# Estimates from a network trained on simulations for known or invented materials (not calculations)

Crystal & Space group & Functional & Static dielectric constant κ \\
\hline
PdRe$_{2}$O$_{8}$ & I-43m & ML-DFT (r2SCAN) & 4.57 \\
Zr$_{7}$MoS$_{16}$ & I4/mmm & ML-r²SCAN and r²SCAN+rVV10 & 34.6 \\
YFeF$_{6}$ & Fm-3m & ML-r²SCAN+U and HSE06 & 6.54 \\
MgZnTe$_{2}$ & Pmn2$_{1}$ & ML-r²SCAN and r²SCAN+rVV10 & 8.7 \\
InYZnS$_{3}$ & Cmcm & ML-DFT (r2SCAN) & 33.6 \\
SbP$_{3}$O$_{9}$ & P-1 & ML-r²SCAN and HSE06 & 9.6 \\
Mg$_{5}$ZnSb$_{4}$ & P3m1 & ML-HSEsol & 26.1 \\
Gd(OH)$_{2}$Cl & Pnma & ML-DFT (r2SCAN) & 10.5 \\